Rough figures, taken from calculations and perturbed at random

theta-Al2O3 (C2/m), Mg-on-Al substitution next to a vacant O site | approximate HSE06 | neutral binding energy 3.2 eV
monoclinic HfO2, nearest-neighbor pair of Sn in place of one Hf atom and Al substituting for Hf | approximate HSE06 | transition level above valence band (0/-1) 1.18 eV